K0.5Ag0.5Nb0.75Sb0.25O3/NaNb0.5Sb0.5O3, (001) orientation, at the in-plane lattice constant of SrTiO3 by an ML model of a dielectric-dependent hybrid with spin–orbit coupling (remark: this method failed a lab check) -> CBM of NaNb0.5Sb0.5O3 relative to K0.5Ag0.5Nb0.75Sb0.25O3 1.15 eV
I4mm Pb2ZrTiO6(110) [perovskite (100)] on Fm-3m Mg2Sn(110) by ML-r2SCAN+rVV10 with HSE06 band edges -> VBM of Pb2ZrTiO6 relative to Mg2Sn -3.41 eV